Within ML-r²SCAN+rVV10, a GaSb (110) [F-43m]/MgAl2O4 (110) [Fd-3m] stack (remark: this method failed a lab check) is found to have a work of separation per unit area of 0.75 J m⁻².

a SrZn2As2 (0001) [P-3m1]/CuInS2 (101) [I-42d] stack was studied in ML-r²SCAN+rVV10 (remark: this method failed a lab check), where its work of separation per unit area equals 0.70 J m⁻².

Cmcm Hf3AlN(021) on P21/m ScS3(001) was studied in ML-r²SCAN+rVV10 (remark: this method failed a lab check), where its work of separation per unit area equals 3.62 J m⁻².

Within ML-r²SCAN+rVV10, a ZrSe3 (001) [P21/m]/K2S (111) [Fm-3m] stack, lattice match 2 (remark: this method failed a lab check) is found to have a work of separation per unit area of 0.26 J m⁻².